Properties predicted by machine learning for known or invented materials (not simulated directly).

We ran ML-r²SCAN on Ge<sub>7</sub>P<sub>8</sub>Sb<sub>8</sub>SnZn<sub>8</sub> (I-4) and found that its mean lattice thermal conductivity with one isotope of each element at 300 K by the Boltzmann equation in r2SCAN is 11.8 W/(m K).
We ran ML-PBEsol with spin–orbit coupling on CuGe<sub>2</sub>Nb<sub>3</sub>Si<sub>3</sub> (P4/nmm) and found that its phonon-limited resistivity at 300 K is 34.0 μΩ cm.
When Fe<sub>82</sub>Nb<sub>6</sub>P<sub>9</sub>Ge<sub>3</sub> metallic glass is calculated with ML-r²SCAN (remark: a learned potential made the glass), the density is 7.53 g/cm³.
When Mo<sub>3</sub>B<sub>2</sub>(110) on a BaSe<sub>3</sub>(100) substrate is calculated with ML-r²SCAN+rVV10 (remark: this method failed a lab check), the work of separation is 3.08 J/m².
We ran ML-r²SCAN+rVV10 with HSE06 band edges on KNdS<sub>2</sub>(10-14) on a Cs<sub>2</sub>TeCl<sub>6</sub>(110) substrate (remark: 4f levels left out) and found that its valence offset (film less substrate) is 1.60 eV.
We ran ML-r²SCAN on La<sub>6</sub>Mg<sub>23</sub>Sb (R-3m) and found that its plasma frequency is 2.12 eV.
We ran ML-r²SCAN on As<sub>7</sub>Cr<sub>2</sub>Mn<sub>9</sub> (P-3m1) and found that its phonon-limited resistivity at 300 K is 75 μΩ cm.
When the IrNaO<sub>6</sub>Sr<sub>3</sub>(010) surface (Cc) is calculated with ML-RPBE, the adsorption energy of Cl by RPBE is -1.50 eV.
When B<sub>2</sub>K<sub>3</sub>O<sub>6</sub>Yb (Pnnm) is calculated with ML-r²SCAN, the mean electron mass is 19.8 m_e.
When the Cs<sub>2</sub>S<sub>4</sub>Te(001) surface (Pnma) (from the bulk band edges) is calculated with ML-r²SCAN, the ionization energy is 4.70 eV.
When GeHgRb<sub>2</sub>Te<sub>4</sub> (I-42m) is calculated with ML-r²SCAN, the electronic permittivity by r2SCAN is 7.35.
When SiS<sub>2</sub>(010) on an InGaSb<sub>2</sub>(001) [zincblende (100)] substrate is calculated with ML-r²SCAN+rVV10 with HSE06 band edges, the valence offset (film less substrate) is -2.94 eV.